Ge–Si–Te–S glass (7 at.% Ge, 17 at.% Si, 62 at.% Te and 14 at.% S) by ML-r2SCAN+D3 (remark: a learned potential made the glass) => form. energy -0.09 eV/atom
Si0.4La0.37Al0.23Ox glass by ML-DFT-r2SCAN (remark: a learned potential made the glass) => form. energy -3.31 eV/atom
Ge–Sb–Te–Se glass (50 at.% Ge, 9 at.% Sb, 26 at.% Te and 15 at.% Se) by ML-r2SCAN+D3 (remark: a learned potential made the glass) => form. energy 0.02 eV/atom
Ga0.31Mg0.24Si0.24Y0.21Ox glass by ML-DFT-r2SCAN (remark: a learned potential made the glass) => form. energy -2.93 eV/atom
Si0.69Mg0.19Al0.12Ox glass by ML-DFT-r2SCAN (remark: a learned potential made the glass) => form. energy -2.93 eV/atom
silicon aluminum lanthanum oxynitride glass (Si0.6Al0.36La0.04O1.309N0.327) by ML-DFT-r2SCAN (remark: a learned potential made the glass) => form. energy -2.59 eV/atom
amorphous Si65La35 oxynitride with 9% N by ML-DFT-r2SCAN (remark: a learned potential made the glass) => form. energy -3.03 eV/atom
amorphous Sb8As6S86 by ML-r2SCAN+D3 (remark: a learned potential made the glass) => form. energy 0.02 eV/atom
Ge–Si–Sb–Se glass (32 at.% Ge, 9 at.% Si, 24 at.% Sb and 35 at.% Se) by ML-r2SCAN+D3 (remark: a learned potential made the glass) => form. energy -0.05 eV/atom
amorphous As28S11Ge10Se51 by ML-r2SCAN+D3 (remark: a learned potential made the glass) => form. energy -0.08 eV/atom
Ge–As–Sb–Te glass (24 at.% Ge, 11 at.% As, 17 at.% Sb and 48 at.% Te) by ML-r2SCAN+D3 (remark: a learned potential made the glass) => form. energy 0.05 eV/atom
amorphous Sb73Al16La11 oxide by ML-DFT-r2SCAN (remark: a learned potential made the glass) => form. energy -2.15 eV/atom